Neural-network predictions for materials that may not exist (not first-principles results)

Formula	Space group	System	Functional	Remark	Result
LuTi4N5	C2/m	-	ML-r2SCAN	-	predicted band gap E_g 0.0 eV
glassy ZrO2-SrO-Ta2O5 (molar ratio 70.7:20.7:8.7)	-	-	ML-r2SCAN+rVV10	a learned potential made the glass	mass density 5.7 g/cc
interface between Os and AlN (000-1)	-	-	ML-r2SCAN with HSE06 band edges	this method failed a lab check	φ_Bn 3.0 eV
Pd5ZnIn6	P2/m	-	ML-r2SCAN	-	enthalpy of formation -0.5 eV atom⁻¹
interface between Ti5Ge3 and diamond (111)	-	-	ML-r2SCAN with HSE06 band edges	this method failed a lab check	φ_Bn 4.0 eV
(110) VMn3Pd12 surface	P4/mmm	-	ML-r2SCAN	-	WF 4.5 eV
La6Zn8Ge3As3Rh6	Pmma	-	ML-r2SCAN	-	bulk elastic modulus 99 GPa
Sc(0001) on SrSnO3(001) (orthorhombic perovskite structure)	-	-	ML-r2SCAN+rVV10 with HSE06 band edges	-	φ_Bn -0.2 eV
bilayer InSb2S4Cl	-	-	ML-r2SCAN+rVV10	this method failed a lab check	separation work 0.41 J/m^2
Ag7Zn2Sn2	Cm	-	ML-r2SCAN	-	ω_p 5.8 eV
NiNbO3·2H2O	P21/c	-	ML-r2SCAN+U	-	enthalpy of formation -1.6 eV atom⁻¹
Cmcm SrSn (001)/Pnma GeS (100)	-	-	ML-r2SCAN+rVV10 with HSE06 band edges	this method failed a lab check	φ_Bn 0.6 eV
amorphous Ge15Sb13Se72	-	-	ML-r2SCAN+D3	a learned potential made the glass	formation energy per atom -0.1 eV atom⁻¹
interface between AuSn and Si (001), with Sc segregation	-	-	ML-r2SCAN	-	interface energy per unit area 0.5 J/m^2
(001) CrMn2GeC surface	I4/mcm	-	ML-r2SCAN	-	WF 4.4 eV
Mg3CTl	Cmmm	-	ML-r2SCAN	-	bulk elastic modulus 59 GPa
CsAgZn2Ir2Te6	C2221	-	ML-HSE06+D3	-	predicted band gap E_g 1.1 eV
Ga3BiSe3S3	P21/m	-	ML-r2SCAN+rVV10	-	isotopically pure average lattice thermal conductivity at room temperature (r2SCAN, BTE) 1.5 W/(m·K)
BaHg2O3	Cmcm	-	ML-DD-r2SCANH with spin-orbit coupling	-	predicted band gap E_g 3.1 eV
Mg0.8125Zn0.1875S/AlAs heterojunction on a (001) GaAs substrate	-	-	ML-HSE06 with spin–orbit coupling	this method failed a lab check	CBM of AlAs relative to Zn0.1875Mg0.8125S -0.1 eV
potassium hexafluorocobaltate(III)	P21/c	-	ML-HSE06	-	electronic dielectric constant 2.1
Nb3Ru on top of a-SiO2	-	-	ML-r2SCAN	a learned potential made the glass; this method failed a lab check	Φ_m,eff 4.0 eV
K2S3O7	P-1	-	ML-r2SCAN	-	bulk elastic modulus 18 GPa
GaSb/Al0.0625In0.9375P heterojunction on a (110) MgS0.5Te0.5 substrate	-	-	ML-HSE06 with spin–orbit coupling	this method failed a lab check	VBM of GaSb relative to In0.9375Al0.0625P 1.1 eV
Ag with Mg in solid solution (400 K)	-	-	ML-r2SCAN	-	GB segregation free energy -0.2 eV
hafnium oxide	P21/c	oxygen-site carbon (C(O))	ML-HSE06	further charges may be stable	(-1/0) acceptor level above the valence band 3.2 eV
Sr3Au5	Cmcm	-	ML-PBEsol	-	shear modulus G 21 GPa
Fm-3m Rb2S (111)/I-42d AgInSe2 (101) stack	-	-	ML-r2SCAN+rVV10 with HSE06 band edges	-	VBM of Rb2S relative to AgInSe2 0.4 eV
amorphous Ga86Zr14 oxide	-	-	ML-r2SCAN+rVV10	a learned potential made the glass	mass density 5.3 g/cc
PdSbS homobilayer	-	-	ML-r2SCAN+rVV10	this method failed a lab check	separation work 0.50 J/m^2
ErNi2Al	P63/mmc	-	ML-r2SCAN	-	bulk elastic modulus 113 GPa
glassy MgO-B2O3-Y2O3-La2O3 (molar ratio 63.9:21.8:8.2:6.1)	-	-	ML-r2SCAN+rVV10	a learned potential made the glass	formation energy per atom -3.1 eV atom⁻¹